# Approximate values from a learned model for possibly hypothetical materials (not calculations)

When FLa4Na5O16Si4 (space group I-4, #82) is calculated with ML-r²SCAN, the max. piezo charge constant d (shear mode) is 6.7 pC/N.
When Mg12S7Se3Te2 (space group P1, #1) is calculated with ML-r²SCAN, the max. piezo charge constant d (shear mode) is 10.2 pC/N.
We ran ML-r2SCAN+rVV10 and r2SCAN on Al5In3Ga2As10 (space group P-4m2) and found that its max. piezo charge constant d (shear mode) is 1.81 pC/N.
When In2O6Sr3 (space group Pc, #7) is calculated with ML-r²SCAN, the max. piezo charge constant d (shear mode) is 13.1 pC/N.
We ran ML-r²SCAN on Zn2SiO4 (space group P4322) and found that its max. piezo charge constant d (shear mode) is 0.38 pC/N.
We ran ML-r²SCAN on AlN2PZn (space group P3m1, #156) and found that its max. piezo charge constant d (shear mode) is 5.9 pC/N.
We ran ML-r²SCAN on Sr4Zn2Ge7Te2S18 (space group Cm) and found that its max. piezo charge constant d (shear mode) is 12.2 pC/N.
We ran ML-r²SCAN on Sr2MgSnS5 (space group Cmc21) and found that its max. piezo charge constant d (shear mode) is 19.1 pC/N.
When Mo3S4Se4W (space group P3m1, #156) is calculated with ML-r2SCAN+rVV10 and r2SCAN, the max. piezo charge constant d (shear mode) is 0.61 pC/N.
When CuInPTe (space group R3m) is calculated with ML-r2SCAN+rVV10 and r2SCAN, the max. piezo charge constant d (shear mode) is 4.8 pC/N.
When Ca3P4 (space group Fdd2, #43) is calculated with ML-r2SCAN+rVV10 and r2SCAN, the max. piezo charge constant d (shear mode) is 3.5 pC/N.
When Zr2Pt2SnGe (space group Pm) is calculated with ML-r²SCAN, the max. piezo charge constant d (shear mode) is 1.41 pC/N.